Estimated by a model fitted to DFT

Calculations on Immm V3B4(001)/F-43m NbRuSb(110) with surrogate r²SCAN+rVV10 (remark: this method failed a lab check: work of separation) yield a work of separation of 3.83 J/m².

Calculations on Pm-3m LaZn(110)/I4/mmm Mn2Au(110) with surrogate r²SCAN+rVV10 yield a work of separation of 2.25 J/m².

Calculations on Pnma GdAlO3(110)/R-3c LaAlO3(10-11) with surrogate r²SCAN+rVV10 yield a work of separation of 4.01 J/m².

Calculations on Fm-3m TaN(100)/Pm-3m YAg(100) with surrogate r²SCAN+rVV10 yield a work of separation of 3.05 J/m².

With surrogate r²SCAN+rVV10, we obtain for Fm-3m Ag(100)/Pnma SrCaSi(001) (remark: this method failed a lab check: work of separation) a work of separation of 1.4 J/m².

Calculations on P63/mmc Zr(10-11)/P6/mmm AlB2(10-12) with surrogate r²SCAN+rVV10 yield a work of separation of 5.15 J/m².

With surrogate r²SCAN+rVV10, we obtain for F-43m CdS(110)/Fm-3m YN(100) a work of separation of 0.75 J/m².

Calculations on Pnnm FeP2(010)/Pcca BiGaO3(001) with surrogate r²SCAN+rVV10 yield a work of separation of 1.48 J/m².

Calculations on P63/mmc Nb2GaC(0001)/Pm-3m Ti3InN(111) with surrogate r²SCAN+rVV10 yield a work of separation of 4.11 J/m².

Calculations on Im-3m Cs(111)/F-43m CuI(111)A with surrogate r²SCAN+rVV10 (remark: this method failed a lab check: work of separation) yield a work of separation of 0.91 J/m².

With surrogate r²SCAN+rVV10, we obtain for Pnnm CuSe2(010)/Fd-3m LiGa(111) a work of separation of 1.94 J/m².

Calculations on R-3m PdCoO2(01-12)/P63mc CdBr2(0001) [4H polytype] with surrogate r²SCAN+rVV10 (remark: this method failed a lab check: work of separation) yield a work of separation of 0.36 J/m².